These calculated values have been blurred a little, so none is exact

2H-MoS2, complex of Re occupying one Mo site and O on the S sublattice at nearest-neighbour separation by approximate HSE06 → ε(+1/0) above the valence band maximum 0.56 eV
wurtzite GaN, P occupying one N site paired with Fe on the Ga sublattice at nearest-neighbour distance by approximate HSE06 → complex binding energy for total charge +1 0.58 eV
alpha-Al2O3, silicon substituting for aluminum paired with interstitial oxygen by approximate HSE06 → neutral binding energy 4.03 eV
zinc-blende SiGe, V_Ge-V_Si pair, an ordered alloy by approximate HSE06 (remark: v_Ge–v_Si can rearrange into a lower defect) → transition level above valence band (-2/-3) 0.67 eV
diamond cubic Si (space group Fd-3m), interstitial C next to interstitial F by approximate HSE06 → binding energy (positive if they attract) (Fermi level at the valence band's top) 0.55 eV
4H-SiC, complex of a N atom occupying a C site and substitutional Sc on the Si sublattice by approximate HSE06 → binding energy (positive if they attract) (between neutral defects) 4.31 eV
GaP (space group F-43m), Zr migration by the interstitial mechanism, zinc-blende, charge 0, unpaired electrons: 2 by approximate HSE06 → migration barrier (in all three dimensions) 1.14 eV
HfZrO4 (space group Pc), nearest-neighbour configuration of F on the O sublattice and a vacant Zr site, an ordered alloy by approximate HSE06 (remark: the host may rearrange around F_O–v_Zr(0); F_O–v_Zr can rearrange into a lower defect) → transition level below conduction band (0/-1) 3.47 eV
monoclinic HfO2 (space group P21/c), tin on the hafnium site beside a N_O substitution by approximate HSE06 → energy gain upon N_O(+2) + Sn_Hf(0) → N_O–Sn_Hf(+2) 0.16 eV
cubic BN, Si replacing a B atom paired with a V_N vacancy by approximate HSE06 (remark: v_N can rearrange into a lower defect) → charge-neutral pair binding energy 6 eV
TiO2 (space group I41/amd), Sr migration by the vacancy mechanism, anatase, on Ti's site, paired with a vacancy of Ti, charge -6 by approximate r2SCAN (remark: The guest and the vacancy have formal charges of one sign, so they may repel, and be kept together only by the definition) → migration energy (along [1 0 0]) 1.52 eV
SiO2 (space group P3221), Ge migration by the interstitial mechanism, α-quartz, charge 0 by approximate r2SCAN (remark: r2SCAN's barrier changed by +0.38 eV from the smaller supercell to the larger, so it may not be converged in the cell's size; The lowest form's or the saddle's largest moves, in the smaller cell and then in HSE06, add up to over 0.8 Å, so HSE06's value is less sure) → migration barrier (along [0 0 1]) 1.54 eV